Values estimated by a neural network for known or invented materials:

According to ML-r²SCAN+rVV10, monolayer MoSSe (Se side down) on ZrSiTe has a unrelaxed work of separation of 0.3 J/m².